Approximate values from a learned model for materials that may not exist (not simulated directly)

With ML-r2SCAN, we obtain for amorphous SiO₂/HfO₂ with a mixed-oxide dipole layer (50% Ga, 50% Nb) (remark: a learned potential made the glass; this method failed a lab check; the HfO2 is largely crystalline) a ΔV_T of 0.00 V. Calculations on a neutral C vacancy in Ti12ZrC7 (R-3) (C-rich) with ML-r2SCAN yield a ΔE_f of 2.6 eV. With ML-r2SCAN, we obtain for HfRhIrCo (F-43m) a modulus of elasticity in shear of 81 GPa. With ML-r2SCAN+rVV10 with HSE06 band edges, we obtain for Pt₃Sn(111) deposited on polar orthorhombic hafnia-type ZrO₂(100) an electron injection barrier of 1.8 eV. Calculations on tetragonal RhNi₄Ca₂Sb₃ (P-4m2) with ML-r2SCAN yield an unscreened plasma frequency of 3.6 eV. With ML-r2SCAN, we obtain for triclinic CuCd₂P₂O₈ (P-1) an electron band mass of 23 m₀. With ML-r2SCAN+rVV10, we obtain for triclinic ordered BeSe₀.₅S₀.₅ (P-1) an incompressibility of 82 GPa. With ML-r2SCAN, we obtain for triclinic Mo₃SnY₂SrO₁₅ (P-1) a predicted band gap of 3.5 eV. With ML-r2SCAN, we obtain for Cs3MnO3 (P-1) (remark: without LO-TO splitting) a highest optical phonon frequency at Γ of 590 1/cm. Calculations on amorphous 70.9In₂O₃-17.1ZnO-12GeO₂ (mol%) with ML-r2SCAN+rVV10 (remark: a learned potential made the glass) yield a ρ of 6.6 g cm⁻³. Calculations on cubic ordered Mg₀.₇₅Hg₀.₂₅ (Pm-3m) with ML-r2SCAN yield a Drude plasma frequency calculated with r2SCAN of 7.7 eV. With ML-r2SCAN, we obtain for the a-Al₂O₃–crystalline Ir₃Pb interface (remark: a learned potential made the glass) a work of adhesion W_ad for rigid separation of 0.7 J m⁻². With ML-r2SCAN+rVV10 with HSE06 band edges, we obtain for V_N in hexagonal gallium nitride (GaN) (P6₃/mmc) (remark: further charges may be stable) a (-/0) defect level above the top of the valence band of 2.8 eV. Calculations on rhombohedral Y₆WO₁₂(10-11) covered by rhombohedral Pt₃Te₄(0001) with ML-r2SCAN+rVV10 (remark: this method failed a lab check) yield an ideal work of separation of 0.5 J m⁻². Calculations on tetragonal Re₂MoTi (101) (I4/mmm) with ML-r2SCAN yield a workfunction of 3.9 eV. Calculations on trigonal Pb₂SnNi₅F₁₈ (11-20) (P-31m) with ML-r2SCAN+U yield an ionization potential (IP) of 7.7 eV. Calculations on the (10-12) surface of BaCu2 (P6/mmm) with ML-r2SCAN yield a workfunction of 2.5 eV. With ML-r2SCAN+rVV10, we obtain for amorphous 58.7B₂O₃-23.8HfO₂-17.5SiO₂ (mol%) (remark: a learned potential made the glass) a ρ of 3.1 g cm⁻³. Calculations on YbTi6Fe5Sb2P12 (P1) with ML-r2SCAN yield a heat of formation of -0.8 eV/atom. Calculations on triclinic PdMo₄La₂Sr₃Se₂O₁₆ (P-1) with ML-r2SCAN yield a heat of formation of -2.5 eV/atom. Calculations on a Sn(101) contact to ML α-In₂Se₃ (tetrahedral In down) with ML-r2SCAN+rVV10 yield a work of adhesion W_adh for rigid separation of 0.3 J m⁻². With ML-r2SCAN, we obtain for orthorhombic Rh₂Ir₂Co₂Zn₁₃Sc (Pmm2) a heat of formation of -0.3 eV/atom. Calculations on monoclinic Rh₅Ga₃Se₁₂ (C2/c) with ML-r2SCAN yield a predicted band gap of 0.4 eV. With ML-r2SCAN+rVV10, we obtain for P-4m2 AlGaAs2(100) [zincblende (110)] on P21/c As2Se3(010) (remark: this method failed a lab check) an ideal work of separation of 0.4 J m⁻². With ML-r2SCAN, we obtain for triclinic Y₃Mg₄F₁₇ (P1) a modulus of elasticity in shear of 41 GPa. Calculations on MgPd3Ga2 (C2/m) with ML-r2SCAN yield a predicted band gap of 0.0 eV. Calculations on amorphous Si₁₄Ga₁₅Se₇₁ with ML-r2SCAN+D3 (remark: a learned potential made the glass) yield a formation energy per atom of -0.3 eV/atom. With ML-r2SCAN+rVV10, we obtain for a neutral Br vacancy in Ba2GeBr (P-3m1) (Br-rich) a ΔE_f of 4.0 eV. Calculations on rhombohedral Ga₂ScRbS₆ (R-3) with ML-HSE06 yield a predicted band gap of 2.8 eV. With ML-r2SCAN+rVV10 with HSE06 band edges, we obtain for the cubic SrMnO₃(100)/cubic SrTiO₃(100) heterointerface a ΔE_v (SrMnO₃ relative to SrTiO₃) of 0.2 eV. Calculations on orthorhombic Al₂SrSe₄ (Cccm) with ML-r2SCAN yield a static k value of 9. With ML-r2SCAN, we obtain for orthorhombic TiAu₂O₅ (131) (Cmcm) a surface energy σ of 0.6 J m⁻².